Estimates from a network trained on simulations for known or invented materials:

ML-r2SCAN+rVV10 predicts that CdSi2SO7 [P2_1/m, No. 11] has an estimated band gap with SOC of 4.09 eV.

ML-r²SCAN gives the La-Sr-Zn compound LaSr2Zn2 [P4_12_12, No. 92] an imaginary part of the interband dielectric function at 2 eV of 12.5.